Rough figures, taken from calculations and perturbed at random

Task: estimate the approximate HSE06 result for a Nb substitutional on Hf adjacent to a S substitutional on O in monoclinic hafnium oxide (P21/c, monoclinic) (remark: a level of Nb_Hf–S_O may be missing).
Answer: pairing energy for neutral defects (isolated defects minus complex) -0.35 eV

Task: estimate the approximate HSE06 result for a Li substitutional on Al adjacent to a vacant N site in aluminum nitride.
Answer: pairing energy for (Li_Al-Va_N)¹⁺ from Li_Al⁰ + Va_N¹⁺ (isolated defects minus complex) 3.55 eV